# Learned estimates of DFT results for real and hypothetical materials (not calculations)

| Compound | Space group | Method | Universal anisotropy factor A<sub>U</sub> |
|---|---|---|---|
| tetragonal CaCu<sub>4</sub>Sb<sub>2</sub> | P4<sub>2</sub>/mnm, no. 136 | ML-r2SCAN | 0.44 |
| triclinic AsPTeS<sub>3</sub> | P1, no. 1 | ML-r²SCAN+rVV10 | 3.9 |
| triclinic C<sub>6</sub>H<sub>6</sub>BrO<sub>2</sub>AsSn | P-1, no. 2 | ML-r²SCAN+rVV10 | 2.84 |
| monoclinic La<sub>2</sub>Pt<sub>6</sub>Ga | C2/m, no. 12 | ML-r2SCAN | 0.43 |
| C16H14Cl2O3 | P21 | ML-r²SCAN+rVV10 | 2.26 |
| triclinic BiAs<sub>3</sub>O<sub>6</sub> | P-1, no. 2 | ML-r2SCAN | 2.84 |
| orthorhombic TaPt<sub>5</sub> | Cmmm, no. 65 | ML-r2SCAN | 0.43 |
| orthorhombic Pr<sub>2</sub>CdSn<sub>4</sub> | Pnma, no. 62 | ML-r2SCAN | 0.282 |